Estimated by a model fitted to DFT

## film of silica (101) [P4_12_12] on cubic magnesium stannide (111)
ML-predicted r²SCAN+rVV10 results
ideal work of separation (W_sep): 2 J/m²

## Cmcm BaPd(010) on R-3m Bi2Te3(0001)
ML-predicted r²SCAN+rVV10 results
remark: this method failed a lab check: work of separation
ideal work of separation (W_sep): 1 J/m²

## film of hexagonal Ta2GaC (0001) on tetragonal Th2N2Te (103)
ML-predicted r²SCAN+rVV10 results
remark: this method failed a lab check: work of separation
ideal work of separation (W_sep): 2.4 J/m²

## P213 RhSi(100) on Im-3m Mo(110)
ML-predicted r²SCAN+rVV10 results
ideal work of separation (W_sep): 4.3 J/m²